## Ba<sub>2</sub>ScBiO<sub>6</sub> [No. 12]
ML-HSE06 results
enthalpy of formation: -2.5 eV/atom

## CuGa<sub>14</sub> [No. 136]
ML-r2SCAN results
enthalpy of formation: 0.1 eV/atom

## Rb<sub>3</sub>NaMn<sub>2</sub>ScF<sub>11</sub> [No. 12]
ML-r2SCAN+U results
enthalpy of formation: -3.3 eV/atom

## MnRhSe<sub>4</sub> [No. 10]
ML-r2SCAN+rVV10 results
enthalpy of formation: -0.5 eV/atom